Output of a DFT surrogate (not calculations).

Task: estimate the ML-r2SCAN+rVV10 result for Ga2Cu2In (space group P-3m1).
Answer: magnetic moment 0.000 μB/atom